Rough figures, taken from calculations and perturbed at random.

This section concerns an AlAs/AlP₀.₇₅Sb₀.₂₅ heterostructure on a (001) GaAs substrate, whose conduction band lineup (second layer measured from the first layer) in approximate HSE06 + SOC is about -0.11 eV.
We consider Si on Al's site next to Ti on Al's site in wurtzite AlN (P63mc), for which the approximate HSE06 binding energy E_b for neutral pair from neutral constituents (positive means attraction) is 1.44 eV.
Approximate dielectric-dependent hybrid + SOC puts the valence band lineup (first layer measured from the second layer) for a β-AlIn₀.₅Ga₀.₅O₃/β-Al₀.₂₅Ga₁.₇₅O₃ heterostructure on a (010) β-Ga₂O₃ substrate (remark: this method failed a lab check: barrier for holes) at 0.0 eV.
In this work, the binding energy E_b for neutral pair from neutral constituents (positive means attraction) for Hᵢ-Sr_La in rhombohedral lanthanum aluminate at the approximate HSE06 level is 5.7 eV.
As for the Pd(N) alloy at 800 K, the ΔG_seg (bulk → GB) with approximate r2SCAN comes out at about -0.39 eV.
With exchange and correlation described by approximate r²SCAN+rVV10 with HSE06 band edges, the valence band lineup (film measured from the substrate) for rhombohedral Sr₃P₂O₈ (0001) grown on cubic GaP (110) is about -0.38 eV.
The predicted trap level E_t − E_v (0/+2) for Hᵢ-N_O in β-gallium oxide, using approximate r2SCAN, is about 0.09 eV.
With approximate r2SCAN, the dopant energy at the interface relative to that in bulk In₀.₂₅Ga₀.₇₅N for Ga- or In-site Cd at the In₀.₂₅Ga₀.₇₅N-on-GaN(0001) interface (2.85×10¹⁴/cm²) (remark: a nearly equal site gives another shift) is 0.06 eV.
Checked the approximate HSE06 trap depth E_c − E_t (−2/0) for Li_Be-F_O in wurtzite beryllium oxide (P6₃mc) and got 1.83 eV.
The predicted trap level E_t − E_v (0/+2) for Fᵢ-Si_Ga in gallium nitride (remark: Si_Ga–F_i(+2) can rearrange into a lower defect), using approximate HSE06, is about -0.16 eV.
We consider substitutional Sb on Ge or Si sites at the Si₀.₅Ge₀.₅/Si(110) interface (1.19×10¹⁴/cm²) (remark: the alloy is an ordered stand-in), for which the approximate HSE06 dopant energy on the Si lattice site in the third Si atomic layer from the interface, relative to the primary interface site is 0.01 eV.
The approximate HSE06 number for the binding energy E_b for O_S⁰ + Hᵢ⁺¹ -> (O_S–Hᵢ)⁺¹ (positive means attraction) of O on S's site next to interstitial H in 2H-WS2 (P63/mmc) is about 0.51 eV.
The approximate r2SCAN value of the migration barrier in all three dimensions for interstitial Ge (Geᵢ) diffusion in zinc-blende boron arsenide (F4̄3m, q = +2) (remark: In r2SCAN a form with the displaced host atom further from the guest, or the host further rearranged, lies up to 0.7 eV below the lowest compact form) is 1.48 eV.
Approximate r²SCAN (Ansatz, on VASP's structure, k points: 4) predicts the electron Schottky barrier shift Δφ_Bn for the Al dopant occupying Si site 2 in layer 2 of an amorphous Ti₀.₅₀(Si,Ge)0.50 contact to Si₀.₅Ge₀.₅ (2 Ge and 2 Si nearest neighbors, sample 3) to be 0.3 eV.
According to approximate PBE0, the trap level E_t − E_v (−2/−1) for N_O-Al_Ge in alpha-quartz germanium dioxide (P3₁21) equals about 4.9 eV.
